Predictions of a model fitted to DFT for real and hypothetical materials (not calculations)

- uranium dinitride [Fd-3m, no. 227], (3 1 1) face, from the bulk band edges: ML-r²SCAN ionization energy 4.8 eV
- NaCdSb [Pnma, no. 62], (1 0 1) face, from the bulk band edges: ML-HSE06 ionization energy 3.5 eV
- RbHB$_2$P$_2$O$_9$ [P2$_1$/c, no. 14], (1 0 -1) face, from the bulk band edges: ML-HSE06 ionization energy 8.8 eV
- PrSc(PO$_4$)$_2$ [P-3m1, no. 164], (01-12) face, from the bulk band edges: ML-HSE06 (remark: 4f levels left out) ionization energy 8.7 eV
- Sr$_2$Mn$_2$As$_2$O [C2/m, no. 12], (2 0 -1) face, from the bulk band edges: ML-r²SCAN ionization energy 3.7 eV
- magnesium selenate [P2$_1$/m, no. 11], (1 0 1) face, from the bulk band edges: ML-HSE06 ionization energy 9.7 eV
- Ca$_3$SeO$_6$ [P2$_1$/c, no. 14], (1 0 -1) face, from the bulk band edges: ML-r²SCAN ionization energy 6.6 eV
- Pr4Ti5Si4O22 [C2/m], (010) surface, from the bulk band edges: ML-r2SCAN+U (remark: 4f levels left out) ionization energy 3.9 eV
- In2SnSe [I-42d], (110) surface, from the bulk band edges: ML-r2SCAN+rVV10 ionization energy 4.8 eV
- beryllium metaphosphate [C2/c, no. 15], (1 0 0) face, from the bulk band edges: ML-HSE06 ionization energy 10.9 eV
- KInSnS$_4$ [P2$_1$, no. 4], (0 0 1) face, from the bulk band edges: ML-HSE06 ionization energy 5.3 eV
- Ca$_2$ZnZrS$_5$ [P1, no. 1], (1 1 -1) face, from the bulk band edges: ML-r²SCAN ionization energy 5.9 eV
- AgLaO$_2$ [Pna2$_1$, no. 33], (1 1 0) face, from the bulk band edges: ML-r²SCAN ionization energy 4.3 eV
- RaEr2PdO5 [P4/mbm], (201) surface, from the bulk band edges: ML-r²SCAN (remark: 4f levels left out) ionization energy 4.5 eV
- Ba$_3$Al$_3$N$_5$ [C2/c, no. 15], (1 1 -1) face, from the bulk band edges: ML-HSE06 ionization energy 2.4 eV
- BaCr$_2$(Sb$_2$O$_7$)$_2$ [P-1, no. 2], (0 0 1) face, from the bulk band edges: ML-HSE06 ionization energy 6.3 eV
- In$_2$ZrF$_6$ [P-3m1, no. 164], (01-14) face, from the bulk band edges: ML-r²SCAN ionization energy 5.1 eV
- CsCuHfSe$_3$ [Cmcm, no. 63], (0 1 0) face, from the bulk band edges: ML-r2SCAN+rVV10 ionization energy 1.7 eV
- Pb2CaBaO6 [P-1], (100) surface, from the bulk band edges: ML-r2SCAN+rVV10 ionization energy 6.0 eV
- zinc antimony nitride [Cmc2$_1$, no. 36], (1 1 0) face, from the bulk band edges: ML-HSE06 ionization energy 6.2 eV
- silica [Fddd, no. 70], (0 1 0) face, from the bulk band edges: ML-HSE06 ionization energy 10.4 eV
- CaGaO(BO$_3$) [Ccc2, no. 37], (1 1 0) face, from the bulk band edges: ML-r²SCAN ionization energy 6.5 eV
- PbZnH$_6$F$_{12}$ [R-3, no. 148], (2-1-16) face, from the bulk band edges: ML-HSE06 ionization energy 11.2 eV
- Ni$_2$Ti$_3$O$_8$ [C2/m, no. 12], (3 1 -1) face, from the bulk band edges: ML-r²SCAN ionization energy 6.9 eV
- double perovskite Ca$_2$ZnWO$_6$, (1 0 -1) face, from the bulk band edges: ML-HSE06 ionization energy 7.8 eV
- Ca$_8$AuP$_5$ [I-4, no. 82], (1 1 0) face, from the bulk band edges: ML-HSE06 ionization energy 3.8 eV
- RaCa$_3$Se$_4$O$_{16}$ [P-1, no. 2], (1 -2 3) face, from the bulk band edges: ML-HSE06 ionization energy 8.9 eV
- dicalcium manganate [Pbam, no. 55], (0 1 0) face, from the bulk band edges: ML-HSE06 ionization energy 5.0 eV
- LiSrZnAlO$_4$ [I-4, no. 82], (1 0 2) face, from the bulk band edges: ML-r²SCAN ionization energy 5.6 eV
- KBe4Ga13Sb8P8 [C2], (11-1) surface, from the bulk band edges: ML-r2SCAN+rVV10 ionization energy 4.6 eV
- phosphorus trifluoride [Pnma, no. 62], (0 1 1) face, from the bulk band edges: ML-HSE06 ionization energy 8.6 eV
- Mg$_8$BeN$_6$ [P6$_3$/mcm, no. 193], (10-10) face, from the bulk band edges: ML-r²SCAN ionization energy 4.2 eV